Learned estimates of DFT results for possibly hypothetical materials (not simulated directly).

HfO20P5Pb3Ta (space group P3, #143) was studied in ML-r²SCAN, where its ε∞ equals 3.3. Fe31Ni6Rh7Zn8 (space group P4/mmm, #123) was studied in ML-r²SCAN, where its bare plasma frequency ωpl equals 4.3 eV.